Predictions of a model fitted to DFT for real and hypothetical materials (not first-principles results)

When Ba1 Co2 Ir2 La1 Ta2 in P4/mmm is calculated with ML-r2SCAN meta-GGA, the interband ε2 (0.5 eV) is 35.7.
We ran ML-r2SCAN meta-GGA on Fe₂CoN (iron cobalt nitride) in P4/mmm and found that its interband ε2 (0.5 eV) is 40.8.
We ran ML-r2SCAN meta-GGA on CoRh₅As (cobalt rhodium arsenide) in P4/mmm and found that its interband ε2 (0.5 eV) is 106.
We ran ML-r2SCAN meta-GGA on ScCaPd intermetallic in P2₁/c and found that its interband ε2 (0.5 eV) is 70.
We ran ML-r2SCAN meta-GGA on Ba₂Pd₃Si (barium palladium silicide) in R-3m and found that its interband ε2 (0.5 eV) is 44.0.
We ran ML-r2SCAN meta-GGA on Zn₇Al₂ intermetallic in P-31m and found that its interband ε2 (0.5 eV) is 145.
When Rh2CrGa in Fm-3m is calculated with ML-r2SCAN meta-GGA, the interband ε2 (0.5 eV) is 41.4.
When B2 IrZr is calculated with ML-r2SCAN meta-GGA, the interband ε2 (0.5 eV) is 35.3.
When La3InI3 in I4132 is calculated with ML-r2SCAN+rVV10, the interband ε2 (0.5 eV) is 20.3.
When Zr16Ti4ZnIr3 in I422 is calculated with ML-r2SCAN meta-GGA, the interband ε2 (0.5 eV) is 116.
We ran ML-r2SCAN meta-GGA on Sc₂Rh₁₂Sn₇ intermetallic in P-3 and found that its interband ε2 (0.5 eV) is 62.
We ran ML-r2SCAN meta-GGA on Y₃Ga₄Ge₂ (yttrium gallium germanide) in P-62m and found that its interband ε2 (0.5 eV) is 49.